| compound | space group | system | method | remark | result |
|---|---|---|---|---|---|
| Bi2MgS4 | Pnma | sulfur-on-bismuth antisite defect (S_Bi), in the growth that favours it most | ML-r²SCAN with HSE06 band edges | further charges may be stable | midgap formation energy 1.23 eV |
| DyAgSe2 | R-3m | phosphorus incorporated on the selenium sublattice (P_Se) | an ML model of the study of a defect (r²SCAN, against HSE06's band edges, with one trapped carrier's self-interaction removed) | further charges may be stable | defect formation energy E_f (EF at midgap, most favorable chemical potentials) 1.46 eV |
| InGa3P4 | P-43m | Be on In's site, in the growth that favours it most | ML-r²SCAN with HSE06 band edges | further charges may be stable | midgap formation energy 0.00 eV |
| Ca2Bi2O5 | P-1 | hydrogen interstitial (H_i) | an ML model of the study of a defect (r²SCAN, against HSE06's band edges) | further charges may be stable | defect formation energy E_f (EF at midgap, most favorable chemical potentials) 0.21 eV |
| Zn4WN4Te | I-4 | interstitial N, in the growth that favours it most | ML-r²SCAN with HSE06 band edges | further charges may be stable | midgap formation energy 3.63 eV |
| BP | R3m | hydrogen interstitial (H_i) | an ML model of the study of a defect (r²SCAN, against HSE06's band edges) | further charges may be stable | defect formation energy E_f (EF at midgap, most favorable chemical potentials) 3.31 eV |
| Ti3O3N2 | Cm | nitrogen vacancy (V_N), in the growth that favours it most | ML-r²SCAN with HSE06 band edges | further charges may be stable | midgap formation energy 0.25 eV |
| CaHgSe2 | P-4m2 | mercury-on-calcium antisite defect (Hg_Ca), in the growth that favours it most | ML-r²SCAN+rVV10 with HSE06 band edges | further charges may be stable | midgap formation energy -0.08 eV |
| SrTiSiO5 | C2/c | niobium incorporated on the titanium sublattice (Nb_Ti), in the growth that favours it most | ML-r²SCAN with HSE06 band edges | further charges may be stable | midgap formation energy -1.02 eV |
| CuBe2GaSe4 | I-4 | Sc on Ga's site, in the growth that favours it most | ML-r²SCAN with HSE06 band edges | further charges may be stable | midgap formation energy 1.02 eV |
| kesterite Cu2ZnSnS4 | - | tin-on-zinc antisite defect (Sn_Zn), in the growth that favours it most | ML-r²SCAN with HSE06 band edges | further charges may be stable | midgap formation energy 1.23 eV |
| YAgSn2Se4 | P2/m | Ag vacancy, in the growth that favours it most | ML-r²SCAN+rVV10 with HSE06 band edges | further charges may be stable | midgap formation energy -0.64 eV |
| Ba2SiAs2 | P21/c | hydrogen interstitial (H_i) | an ML model of the study of a defect (r²SCAN+rVV10, against HSE06's band edges) | further charges may be stable | defect formation energy E_f (EF at midgap, most favorable chemical potentials) 1.06 eV |
| CsKZnSn | P21/m | oxygen incorporated on the zinc sublattice (O_Zn), in the growth that favours it most | ML-r²SCAN with HSE06 band edges | further charges may be stable | midgap formation energy 1.31 eV |
| Sr3Ga2O6 | I4/mmm | lithium incorporated on the strontium sublattice (Li_Sr), in the growth that favours it most | ML-r²SCAN with HSE06 band edges | further charges may be stable | midgap formation energy 1.53 eV |
| TeSe | P1 | fluorine incorporated on the selenium sublattice (F_Se), in the growth that favours it most | ML-r²SCAN+rVV10 with HSE06 band edges | further charges may be stable | midgap formation energy 1.11 eV |